CoMnCrO6 (Cmcm), at 300 K by ML-r2SCAN+U => median mean free path of heat carriers 57 nm
Rb2LiAsS4 (Cmc2_1, no. 36), for T = 300 K by ML-r²SCAN => median mean free path of heat carriers 8.1 nm
Nb2TeSe3I4 (Cm), at 300 K by ML-r2SCAN+rVV10 => median mean free path of heat carriers 33.5 nm
Mg7Sc5Ti6S24 (P-3m1, no. 164), for T = 300 K by ML-r2SCAN+rVV10 => median mean free path of heat carriers 61 nm
Sr4MgO5 (I4/m, no. 87), for T = 300 K by ML-r²SCAN => median mean free path of heat carriers 20.0 nm
rubidium carbodiimide (C2/m, no. 12), for T = 300 K by ML-r²SCAN => median mean free path of heat carriers 7.4 nm
Co3VAg2P2 (Cmm2, no. 35), for T = 300 K by ML-r²SCAN => median mean free path of heat carriers 15.8 nm
BeAl4Te7 (C2, no. 5), for T = 300 K by ML-r²SCAN => median mean free path of heat carriers 95 nm
BaAsOF4 (Fdd2, no. 43), for T = 300 K by ML-r2SCAN+U => median mean free path of heat carriers 8.3 nm
Ca2Zn2S3 (C2/m, no. 12), for T = 300 K by ML-r²SCAN => median mean free path of heat carriers 32.1 nm
Ag2MgGeSe4 (I-42m), at 300 K by ML-r2SCAN+rVV10 => median mean free path of heat carriers 3.24 nm
Ba2Si2HgTe5 (Cmc2_1, no. 36), for T = 300 K by ML-r2SCAN+rVV10 => median mean free path of heat carriers 8.1 nm
Gd2TiMoO8 (I-4), at 300 K by ML-r²SCAN => median mean free path of heat carriers 11.8 nm
SrCd2S3 (P-3m1, no. 164), for T = 300 K by ML-r2SCAN+rVV10 => median mean free path of heat carriers 8.9 nm
CaMn2As2 (P2_1/m, no. 11), for T = 300 K by ML-r²SCAN => median mean free path of heat carriers 21.9 nm
LiAl(AsO4)(OH) (P-1, no. 2), for T = 300 K by ML-r²SCAN => median mean free path of heat carriers 44 nm
Li2Ge(OH)6 (P21/c), at 300 K by ML-r²SCAN => median mean free path of heat carriers 31.6 nm
Sr2Mn3Cd5Sn3S7 (C2), at 300 K by ML-r2SCAN+rVV10 => median mean free path of heat carriers 21.1 nm
Y2GaScO6 (C2/m, no. 12), for T = 300 K by ML-r²SCAN => median mean free path of heat carriers 24.1 nm
BaLiScS3 (Cmcm, no. 63), for T = 300 K by ML-r²SCAN => median mean free path of heat carriers 18.0 nm
GeMn2TiO6 (P-1, no. 2), for T = 300 K by ML-r2SCAN+U => median mean free path of heat carriers 36.0 nm
Mg2InVO6 (P2_1/c, no. 14), for T = 300 K by ML-r²SCAN => median mean free path of heat carriers 10.2 nm
NdIn3Bi4S8O4 (P1), at 300 K by ML-r²SCAN => median mean free path of heat carriers 9.4 nm
BaSrTa2F14 (Pa-3, no. 205), for T = 300 K by ML-r²SCAN => median mean free path of heat carriers 7.9 nm